Estimated by a model fitted to DFT

SiC in F-43m, interstitial Mg diffusion, 3C, charge +2; estimated r2SCAN; migration barrier 2.44 eV
CaF2 in Fm-3m, Pt interstitial in the +2 charge state, fluorite-type; ML-predicted r2SCAN; energy barrier for diffusion (excluding formation) 2.25 eV
TiO2 in I41/amd, interstitial Ga diffusion, anatase, charge +1; ML-predicted r2SCAN; energy barrier for diffusion (excluding formation) 0.9 eV
In2O3, B in interstitial configuration [+1], bixbyite; ML-r2SCAN; energy barrier for diffusion (excluding formation) 1.68 eV
GaP, interstitial Si atoms in charge state +4, zinc-blende; ML-estimated r2SCAN; migration barrier 1.66 eV
ZrO2, -4 state of substitutional Sn on the Zr sublattice diffusing with a Zr vacancy, tetragonal; estimated r2SCAN; hopping barrier for long-range diffusion 3.13 eV
Sc2O3 in Ia-3, fluorine migration by the interstitial mechanism, bixbyite, charge +1; ML-estimated r2SCAN; migration barrier 2.22 eV
CdTe, 0 state of interstitial S atoms, zinc-blende; surrogate HSE06; rate-limiting migration barrier 0.72 eV